Learned estimates of DFT results for possibly hypothetical materials:

Calculations on AlCaF6Li (space group P-31c) with ML-r²SCAN yield a predicted electronic band gap of 7.71 eV.

Calculations on dilute-limit Mg incorporation in Cr (space group Im-3m) with ML-r²SCAN yield a solution energy referenced to the solute's elemental chemical potential of 1.29 eV.

Calculations on the (041) surface of ScY2Pt (space group Cmcm) with ML-r²SCAN yield a work function of 3.13 eV.

With ML-r2SCAN with HSE06 band edges, we obtain for the Ni3Sn4–GaP (001) interface (remark: this method failed a lab check) an n-type Schottky barrier of 1.30 eV.

Calculations on H6MgO6Sr2 (space group P21/c) with ML-r²SCAN yield an electron effective mass m* of 0.45 m_0.

With ML-r2SCAN+rVV10 with HSE06 band edges, we obtain for monolayer MoSSe (Se side down) on an Ir (111) electrode (remark: this method failed a lab check) an n-type Schottky barrier of 1.02 eV.

Calculations on Cu2LiPSe4 (space group I-4) with ML-HSE06+D3 yield a predicted electronic band gap of 1.76 eV.

With ML-r2SCAN+rVV10, we obtain for LiS2Sm (space group I41/amd) a bulk modulus B0 of 57 GPa.